compound  method  remark  interfacial work of separation [J/m²]
trigonal CuScS2(11-20) deposited on cubic titanium cobalt antimonide (110)  ML-r2SCAN+rVV10  this method failed a lab check  1.58
L12 ScRh3(100) deposited on cubic scandium monosulfide (100)  ML-r2SCAN+rVV10  this method failed a lab check  3.15
P63/mmc BaAgSb(0001) on I41/amd HfSiO4(100)  ML-r2SCAN+rVV10  this method failed a lab check  0.45
cubic strontium selenide (100) deposited on β-BeO2H2(001)  ML-r2SCAN+rVV10  this method failed a lab check  0.56
cubic barium magnesium tungstate (100) deposited on cubic indium phosphide (100), coincidence cell 2  ML-r2SCAN+rVV10  this method failed a lab check  1.40
cubic thorium mononitride (100) deposited on rhombohedral lanthanum aluminate (10-14)  ML-r2SCAN+rVV10  this method failed a lab check  1.59
C2/m CuAl(11-2) on I-42d CdSnAs2(110)  ML-r2SCAN+rVV10  this method failed a lab check  1.46
hexagonal zinc oxide (0001)A deposited on orthorhombic strontium carbonate (001)  ML-r2SCAN+rVV10  this method failed a lab check  1.22
rhombohedral magnesium cyanamide (01-12) deposited on orthorhombic platinum silicide (011)  ML-r2SCAN+rVV10  this method failed a lab check  0.86
cubic hafnium dodecaboride (110) deposited on rhombohedral aluminum fluoride (01-12)  ML-r2SCAN+rVV10  this method failed a lab check  0.76
orthorhombic lanthanum gallate (100) deposited on monoclinic Cu2SiSe3(010), coincidence cell 2  ML-r2SCAN+rVV10  this method failed a lab check  1.50
tetragonal germanium dioxide (100) deposited on cubic rubidium fluoride (100), coincidence cell 2  ML-r2SCAN+rVV10  this method failed a lab check  0.22